Machine-learning estimates, not calculations

| crystal | functional | remark | work of separation (WoS) [J/m²] |
|---|---|---|---|
| cubic ScS(100) on a fcc Au(110) substrate | ML-estimated r²SCAN+rVV10 | - | 1.8 |
| tetragonal NbTe$_{4}$(100) on a cubic BP(110) substrate | ML-estimated r²SCAN+rVV10 | this method failed a lab check: work of separation | 0.4 |
| orthorhombic KNbO$_{3}$(010) on a hexagonal PbI$_{2}$(0001) [4H polytype] substrate | ML-estimated r²SCAN+rVV10 | - | 0.28 |
| rhombohedral PdCoO$_{2}$(01$\bar{1}$2) on a cubic KCl(110) substrate | ML-estimated r²SCAN+rVV10 | this method failed a lab check: work of separation | 0.76 |